Surrogate-model predictions

When R3̄ ZnPtF₆(123̄2) deposited on P4̄m2 InGaSb₂(001) [zincblende (100)] is calculated with estimated r2SCAN+rVV10, the interfacial work of separation is 0.98 J/m2.
When Im-3m W(110) on P63/mmc GaS(0001) is calculated with estimated r2SCAN+rVV10 (remark: this method failed a lab check: work of separation), the interfacial work of separation is 0.88 J/m2.